Estimates, from a fitted model

compound | ML-estimated elastic constant C44 [GPa]
Mg0.96Mn0.04H2O2: 22
Zn0.98Mg0.02O: 43
Fe2.925Ca0.081Mg0.069Al1.9Si3O11.4S0.6: 80
CeIn5Cu intermetallic: 34
TbCr2B2C: 100
TaSi0.0558C0.8742: 190
KLiSeO4: 16
Ti0.7Ta0.3 intermetallic: 24
HoMn2B2C: 100